Neural-network predictions for real and hypothetical materials (not calculations)

When the (11-1) surface of Ca4NiO5 (C2/m) (from the bulk band edges) is calculated with ML-hybrid DFT (HSE06), the valence band maximum below the vacuum level is 4.74 eV. We ran ML-hybrid DFT (HSE06) on the Ca3Ga3VSi2O14(10-10) surface (#150) (from the bulk band edges) and found that its valence band maximum below the vacuum level is 8.88 eV. When the (001) surface plane of RhV3O9 (rhodium vanadium oxide) (#15) (from the bulk band edges) is calculated with ML-hybrid DFT (HSE06), the valence band maximum below the vacuum level is 7.48 eV. When the (011) surface plane of RbMgTiF6 (rubidium magnesium titanium fluoride) (#74) (from the bulk band edges) is calculated with ML-r2SCAN+U, the valence band maximum below the vacuum level is 4.40 eV. We ran ML-r2SCAN+U on the (100) surface of BeTi2O4 (P21/c) (from the bulk band edges) and found that its valence band maximum below the vacuum level is 3.93 eV. When the (100) surface plane of Sc2O3 (scandium oxide) (#12) (from the bulk band edges) is calculated with ML-DFT (r2SCAN), the valence band maximum below the vacuum level is 7.01 eV. We ran ML-hybrid DFT (HSE06) on the (10-1) surface plane of CaPd2F6 (calcium palladium fluoride) (#15) (from the bulk band edges) and found that its valence band maximum below the vacuum level is 7.64 eV. We ran ML-DFT (r2SCAN) on the (02-21) surface plane of CaPdF6 (calcium palladium fluoride) (#148) (from the bulk band edges) and found that its valence band maximum below the vacuum level is 9.34 eV. When the (10-1) surface plane of CuAuSe4 (copper gold selenide) (#11) (from the bulk band edges) is calculated with ML-hybrid DFT (HSE06), the valence band maximum below the vacuum level is 5.45 eV. We ran ML-hybrid DFT (HSE06) on the Al3Ag3SeS3O2(110) surface (#46) (from the bulk band edges) and found that its valence band maximum below the vacuum level is 6.56 eV. When the (100) surface plane of CaMgF4 (calcium magnesium fluoride) (#36) (from the bulk band edges) is calculated with ML-DFT (r2SCAN), the valence band maximum below the vacuum level is 8.30 eV. We ran ML-DFT (r2SCAN) on the (221) surface plane of VMg2O2(PO4) (#63) (from the bulk band edges) and found that its valence band maximum below the vacuum level is 5.29 eV.